Neural-network predictions for materials that may not exist (not calculations).

We ran ML-r²SCAN on hexagonal La₄Si₅Zn₃ (P6₃/mmc, no. 194) and found that its incompressibility is 81 GPa. We ran ML-r²SCAN on orthorhombic Ge₃Mg₂S₈Sn₃ (Imm2, no. 44) and found that its incompressibility is 42.8 GPa. When tetragonal Al₁₂N₁₃Zn₅ (I4̄m2, no. 119) is calculated with ML-r²SCAN, the incompressibility is 173 GPa. When Bi8Sc7HfO24 (P-1) is calculated with ML-r²SCAN, the incompressibility is 108 GPa. We ran ML-r²SCAN on SrY5Ga15Co6 (P6/mmm) and found that its incompressibility is 95 GPa. We ran ML-r2SCAN+rVV10 on tetragonal AgCuMnSb₂ (P4/nmm, no. 129) and found that its incompressibility is 76 GPa. We ran ML-r²SCAN on hexagonal Ge₂In₆S₁₄Sc (P6̄2m, no. 189) and found that its incompressibility is 36.3 GPa. We ran ML-r²SCAN on Mg3RhBi (Pmma) and found that its incompressibility is 53 GPa. We ran ML-r2SCAN+rVV10 on In18Ga12Sb5As10P15 (P-4m2) and found that its incompressibility is 67 GPa. When rhombohedral P₄STe₂ (R3̄m, no. 166) is calculated with ML-r²SCAN, the incompressibility is 26.7 GPa. When Ba8U3Al2Bi12 (P42/nmc) is calculated with ML-r²SCAN, the incompressibility is 33.9 GPa. We ran ML-r2SCAN+rVV10 on LiCa2IBr2ClF (P21/m) and found that its incompressibility is 18.7 GPa.